According to ML-r2SCAN+rVV10, amorphous Mg74Ti26 oxide (remark: a learned potential made the glass) has a density of 3.29 g/cm³.
According to ML-r2SCAN, Cs2HfO3 (space group Cmcm) has a bulk modulus of 46.4 GPa.
At the ML-r2SCAN level, the (010) facet of Yb2(C2Ca4)(HPCa3)2·4H2O (space group P-1, no. 2) (from the bulk band edges) shows an ionization potential of 2.66 eV.
At the ML-r2SCAN level, Mg8IrRu2Au (space group P4mm, no. 99) shows a formation energy of -0.23 eV per atom.
At the ML-r2SCAN level, ThNbO3F3 (space group Pnma, no. 62) shows a formation energy of -3.67 eV per atom.
At the ML-r2SCAN+rVV10 level, amorphous W18Ge14Se68 (remark: a learned potential made the glass) shows a density of 5.38 g/cm³.
At the ML-r2SCAN+rVV10 with HSE06 band edges level, an Ir(001)/KTaO3(110) (cubic perovskite type) stack shows an electron barrier of 0.20 eV.
According to ML-r2SCAN+rVV10, a-Al–Hf–Ba–O–N (40.8 at.% Al, 5.4 at.% Hf, 3 at.% Ba, 2.5 at.% O and 48.3 at.% N) (remark: a learned potential made the glass) has a density of 4.26 g/cm³.
At the ML-r2SCAN+U level, the (010) facet of lanthanum zirconate (La2Zr2O7) (space group Cmc21, no. 36) shows an ionization potential of 6.56 eV.
According to ML-r2SCAN, InCu3 (space group P63/mmc) has a shear modulus of 37.2 GPa.
According to ML-r2SCAN, a-Nb–Si–P–Ta–O (11.7 at.% Nb, 10.2 at.% Si, 5.4 at.% P, 2.7 at.% Ta and 70 at.% O) (remark: a learned potential made the glass) has a static dielectric constant of 9.8.
According to ML-r2SCAN+rVV10 with HSE06 band edges, a Ca vacancy in Ca3NbTe4 (space group P-43m, no. 215) (growth conditions most conducive to defect formation) (remark: further charges may be stable) has a formation energy with Fermi level in mid gap of 0.90 eV.
According to ML-HSE06, on the structure from r2SCAN, GaHf2TaO8 (space group I-42m, no. 121) has an electronic permittivity in HSE06 of 4.56.
According to ML-r2SCAN+rVV10, RuIrTaSe6 (space group P-1, no. 2) has a formation energy of -0.60 eV per atom.
According to ML-RPBE, the (010) surface of CaAg2Au (space group Cmcm) has an adsorption energy of S by RPBE of -1.35 eV.
According to ML-r2SCAN, ScTa2TiNbRh9 (space group I23, no. 197) has a formation energy of -0.70 eV per atom.